Estimates, from a fitted model

Columns: ML-estimated elastic stiffness constant C11 [GPa]; ML-estimated average atomic volume [Å³/atom]; ML-estimated microhardness [GPa]; ML-estimated compression modulus [GPa]
Cd₄Al₆Te₁₃ = 47, 31.5, 1.91, 33.7
NCl₃ = 10, 25.0, 0.53, 6.8
InGa₃ = 70, 21.0, 1.30, 52
Cs2RbMoCl7 = 20, 31.2, 1.02, 13.4
RbBaF3 = 71, 22.0, 0.81, 38.0
Au3Si = 170, 16.42, 3.00, 135
Mg₃Ge₂Ru₂ = 190, 16.65, 6.3, 105
CrCdO2 = 200, 12.15, 5.4, 133
Ti₀.₇₁Co₀.₂₉ = 200, 14.92, 6.4, 139
In₂S [Fm3̄m, No. 225] = 57, 24.7, 0.69, 35.4
BBr [Fm3̄m, No. 225] = 23, 24.1, 1.67, 12.4
HgHCl = 21, 21.5, 0.407, 14.2
AlCu₀.₀₆Ag₀.₉₄Se₂ = 78, 23.9, 2.09, 58
In₂Cd₃Se₆ = 55, 28.2, 1.50, 36.2
Rh0.74Ho0.26 = 240, 16.28, 2.20, 169
ReBr2 [P63/mmc] = 58, 26.4, 1.74, 21.9
PtAg₃ = 180, 16.34, 1.92, 144
Ho2Zr2O7 = 320, 13.05, 12.6, 169
Co₀.₆Ni₀.₄ = 310, 10.99, 1.49, 188
Mn₂HoB₂C = 330, 10.90, 12.4, 160
Os₃Ga = 420, 14.08, 8.0, 309
Al2SnF10 = 110, 12.17, 4.38, 41.5
Cr₂ZrS₅ = 110, 18.12, 4.71, 66